Machine-learning estimates, not calculations

## β-gallium(III) oxide (space group No. 12), Ga-site Nb paired with the Li interstitial
surrogate HSE results
remark: shallow levels aren't counted
triple donor level (3+/2+) above E_v: 2.46 eV

## 2H-aluminum nitride, N-site P paired with Al-site Si
ML-predicted HSE results
remark: shallow levels aren't counted
double donor level (2+/1+) above E_v: 0.26 eV

## alpha-aluminum oxide (space group No. 167), Al-site Ag paired with Al-site Ge
ML-predicted HSE results
remark: shallow levels aren't counted
donor level (1+/0) below E_c: 7.22 eV

## α-quartz germania, Ge-site C paired with Ge-site K
ML-predicted HSE results
binding energy of the complex (positive means attraction) for C_Ge[0] + K_Ge[3-] → (C_Ge–K_Ge)[3-]: 1.23 eV

## hexagonal lanthana (space group No. 164), O-site Cl paired with La-site Si
estimated HSE results
remark: shallow levels aren't counted
transition level (2+/0) above E_v: 4.55 eV

## bixbyite indium(III) oxide (space group No. 206), interstitial H diffusion, singly positive
ML-r²SCAN results
migration barrier: 0.93 eV

## beta-silicon nitride, N-site C paired with Si-site Na
ML-estimated HSE results
remark: shallow levels aren't counted
donor level (1+/0) above E_v: 1.31 eV

## m-hafnia, Hf-site Sn paired with the Co interstitial
ML-HSE results
binding energy of the complex (positive means attraction) for Sn_Hf[0] + Co_i[0] → (Sn_Hf–Co_i)[0]: 0.31 eV

## zinc-blende ZnTe (space group No. 216), interstitial H diffusion, singly negative
estimated r²SCAN results
migration barrier: 0.85 eV

## 2H-molybdenum disulphide (space group No. 194), Mo-site Fe paired with a Mo monovacancy
ML-estimated HSE results
binding energy of the complex (positive means attraction) for Fermi energy at the valence band edge: 0.1 eV

## wurtzite gallium(III) nitride (space group No. 186), interstitial Ta diffusion, singly positive
ML-predicted r²SCAN results
migration barrier: 1.82 eV

## cubic boron nitride, N-site F paired with the H interstitial
ML-estimated HSE results
binding energy of the complex (positive means attraction) for F_N[2+] + H_i[1+] → (F_N–H_i)[3+]: -1.23 eV

## monoclinic zirconium dioxide, Zr-site Mn paired with the N interstitial
ML-estimated HSE results
remark: shallow levels aren't counted
transition level (3-/4-) above E_v: 4.06 eV

## low quartz (silicon dioxide), Si-site C paired with O-site Te
surrogate HSE results
binding energy of the complex (positive means attraction) for C_Si[0] + Te_O[0] → (C_Si–Te_O)[0]: 1.73 eV

## zinc-blende cadmium telluride (space group No. 216), Mn–vacancy pair moving on the Cd sublattice, singly negative
ML-predicted HSE results
migration barrier: 1.33 eV

## HfZrO4 (space group Pc), Cu on Hf's site next to La on Zr's site, an ordered alloy
ML-predicted HSE results
remark: shallow levels aren't counted
donor level (1+/0) below E_c: 5.01 eV